Surrogate-model predictions

| compound | symmetry | system | functional | remark | result |
|---|---|---|---|---|---|
| α-Al2O3 | R-3c | In on Al's site next to Nb on Al's site | estimated HSE06 | - | E<sub>b</sub> (positive = bound) for In<sub>Al</sub>′′ + Nb<sub>Al</sub>′ → (In<sub>Al</sub>–Nb<sub>Al</sub>)′′′ 0.6 eV |
| 3C-SiC | F-43m | F on C's site next to a vacancy of C | estimated HSE06 | shallow levels aren't counted | donor level (+1/0) above E<sub>v</sub> 2 eV |